Estimates from a network trained on simulations for real and hypothetical materials (not first-principles results)

Formula, Space group, Theory, Modulus of elasticity in shear [GPa]
CrPd9Bi2, P4/mmm, ML-r2SCAN meta-GGA, 46
Cu9Mn6Te2, P4222, ML-r2SCAN+rVV10, 37
Hf2PtAu, Aea2, ML-r2SCAN meta-GGA, 52
Ru8CoTe8, C2/m, ML-r2SCAN meta-GGA, 45
CaPtGa2O5, P1, ML-r2SCAN meta-GGA, 48
La3BiO6, P21/c, ML-r2SCAN meta-GGA, 39
V11Re6Ir3W8, Im-3m, ML-r2SCAN meta-GGA, 142
BaNi2P4, P6222, ML-r2SCAN meta-GGA, 54
Ba2CdS3, Pnma, ML-r2SCAN meta-GGA, 25
Ba7La7B6O32, C2/c, ML-r2SCAN meta-GGA, 40
CsAsO3, P42/ncm, ML-r2SCAN+rVV10, 13
LaCaPb, F-43m, ML-GGA-PBEsol, 18
NbNi6Sb, P3m1, ML-r2SCAN+rVV10, 77
Hf2ZrTi3N8, R32, ML-r2SCAN meta-GGA, 119
Ba2YPuO6, C2/m, ML-r2SCAN meta-GGA, 54
CsV3B2PbO12, C2221, ML-r2SCAN meta-GGA, 22